Estimates, from a fitted model

Columns: ML-estimated optical refractive index; ML-estimated enthalpy of formation from the elements [eV/atom]; ML-estimated Debye temperature [K]
Dy₂NbS₇Sc (Fd3̄m): 3.09 -1.9 310
CdF₆Hf (R3̄): 1.41 -3.4 220
Rb3ZnBr5: 1.64 -1.8 130
H8PdBr4N2: 1.88 -0.51 190
KAgC2O2: 1.80 -0.8 240
Zn3MoC3O12: 1.76 -1.7 370
BrF₄IO₄: 1.70 -0.77 190
C₂Cs₂S₄: 1.83 -0.62 130
Al₂Gd₂GeS₈ (Pbcn): 2.46 -1.5 310
O₄PtW: 2.61 -1.5 350
CoCsF₉HfSr: 1.46 -3.5 300
Na5Al2F11: 1.33 -3.5 460
Si₀.₃₆Ge₀.₆₄: 3.85 -0.04 430
As₂CdNa₄: 2.82 -0.48 230
Pb₀.₅₅₂Cd₀.₂₇₃Sr₀.₁₆₉₇Ba₀.₀₀₅₂F₂: 1.68 -2.7 250
Na₂O₈S₂Sr: 1.55 -2.3 400
CdCl₃H₄LiO₂: 1.63 -1.3 240
Co₂Cs₂O₁₂S₃: 1.60 -1.8 310
Br₃Cl₂Na: 1.92 -0.76 130
InPrS₃: 2.87 -1.6 280
Nb₀.₄₉Ta₀.₅₁BO₄: 2.23 -2.9 720
Cl₆NiPt: 2.11 -0.76 220
RbNdTi2O6 (R3c): 2.29 -3.3 470
AlBa₃N₃: 2.58 -0.9 240